The following values are all machine-learning estimates of the named functional's results, rather than calculations or measurements. Some random noise has been added.

In ML-predicted r2SCAN, the work of adhesion (energy per area to part the interface into relaxed surfaces, leaving the impurity where the energy is lower) associated with wurtzite-type GaN(10-10) covered first with 9.9 atoms/nm² of C and then with Nb(110) (remark: not checked against measurements) is 1.28 J/m².
The ML-predicted r2SCAN number for the work of separation of Ta(110)/rock salt-type MgO(001) with 8.5 atoms/nm² of S between film and substrate (remark: not checked against measurements) is about 0.4 J/m².
In ML-predicted r2SCAN+rVV10, the relaxed film-substrate work of separation associated with Os(0001) deposited over 5.7 Ti atoms per square nanometre on ZrO2-ended cubic perovskite-type BaZrO3(001) (remark: this method failed a lab check: a work of adhesion's change between two substrates) is about 2.99 J/m².
The table lists the ML-predicted r2SCAN work of separation (relaxed, with the impurity staying on whichever surface gives the lower energy) for the interface between CuPd(110) and β-YF3-type YF3(001) containing C at 0.64 monolayer coverage (remark: not checked against measurements) as 0.46 J/m2.
For reference, the ML-predicted r2SCAN+rVV10 work of separation (relaxed, with the impurity staying on whichever surface gives the lower energy) for the CoAl(110)-on-rhombohedral MoB2-type MoB2(01-12) interface carrying 7.7 atoms of Cl per square nanometre (remark: this method has passed no lab check, and failed one on pairs that react) is about 0.79 J/m2.
